Surrogate-model predictions for materials that may not exist

BaAgPt<sub>2</sub>Ga in I-4m2, #119 was studied in ML-r²SCAN, where its 450 nm reflectance equals 48 %.
P<sub>8</sub>Ge in I4/mmm, #139 was studied in ML-r²SCAN, where its interband contribution to ε<sub>2</sub> at 5 eV equals 11.
Mn<sub>2</sub>Ni<sub>9</sub>Sn in P4/mmm, #123 was studied in ML-r²SCAN, where its smallest eigenvalue of the unscreened plasma frequency tensor equals 4.5 eV.
Within ML-r²SCAN, Er<sub>2</sub>Pd<sub>5</sub>Si<sub>5</sub> in Pmmm, #47 is found to have an interband contribution to ε<sub>2</sub> at 1.5 eV of 18.
Within ML-r²SCAN shifted to the HSE06 gap, Rb<sub>2</sub>BaOsO<sub>6</sub> in R-3, #148 is found to have a direct-transition absorption onset at α = 1 × 10⁴ cm⁻¹ of 2.6 eV.
Cu<sub>3</sub>NiCd in P6<sub>3</sub>/mmc, #194 was studied in ML-r²SCAN, where its bulk-to-shear modulus ratio equals 3.1.
Within ML-r²SCAN, Zr<sub>2</sub>V<sub>6</sub>Be in P-3m1, #164 is found to have an interband contribution to ε<sub>2</sub> at 1.5 eV of 34.
Within ML-r²SCAN, Pd<sub>7</sub>AuBi<sub>2</sub>Te<sub>2</sub> in I4/mmm, #139 is found to have an atomization energy per atom with SOC of 3.5 eV per atom.